All results below come from a machine-learned surrogate that estimates what the named method would give; none is a calculation or measurement. Some random noise has been added.

Going by estimated r2SCAN, the best-site segregation energy for Sb on a host lattice site at the interface of Lu$_{3}$Si$_{5}$ on Ge(110) (remark: an idealized interface) should be -1.0 eV.
Going by estimated r²SCAN+rVV10, the work of separation (relaxed, with the impurity staying on whichever surface gives the lower energy) for NiAl(110) bonded to B-ended aluminium diboride-structured ZrB$_{2}$(0001) with 8.1 atoms/nm² of Al in between (remark: this method has passed no lab check, and failed one on pairs that react) should be 3.3 J/m^2.
Our estimated r2SCAN estimate of the interfacial dopant segregation energy for substitutional Se at the plane of contact between HfNi$_{2}$Si$_{2}$ and Si(100) (remark: an idealized interface) is -2.1 eV.
According to estimated r2SCAN, the interface segregation energy (referenced to the dopant inside the semiconductor, negative if the best interface site attracts it) for the Ge_Si substitutional defect at the interface of Si(111) with an overlayer of Hf$_{5}$Si$_{3}$ (remark: an idealized interface) equals 0.2 eV.
The estimated r²SCAN+rVV10 data give the work of adhesion (energy per area to part the interface into relaxed surfaces, leaving the impurity where the energy is lower) for the Cu(111)-on-Ti-ended 211 MAX-structured Ti$_{2}$SC(0001) interface carrying an amount of F equivalent to 0.33 ML (remark: this method has passed no lab check, and failed one on pairs that react) as 1.3 J/m^2.
The estimated r2SCAN result for the interfacial work of separation of the Zn(0001)-on-antifluorite-structured Li$_{2}$O(110) interface carrying N at 8.5 atoms per nm² (remark: not checked against measurements) is 0.27 J/m^2.
If estimated HSE06 is used for the vacancy–indium complex (VO–InCu) in cuprite (cuprous oxide), the resulting binding energy (isolated defects minus complex) for neutral defects is 0.9 eV.
Checked the estimated r2SCAN relaxed interfacial work of separation for a layer of Pd(111) on a substrate of Si$_{3}$N$_{4}$(10-10) (β-silicon nitride type) with O at a coverage of 0.43 ML sandwiched between them (remark: not checked against measurements) and got 1.71 J/m^2.
System: a single Nb interstitial at the interface between TaPt$_{2}$ and Si(100) (remark: an idealized interface); functional: estimated r2SCAN; dopant segregation energy: -2.0 eV.
For reference, the estimated HSE06 complex binding energy (energy cost of separating the pair) for neutral pair from neutral constituents for vanadium on Sn's site next to interstitial Nb in alpha-SnO (P4/nmm) is 0.43 eV.
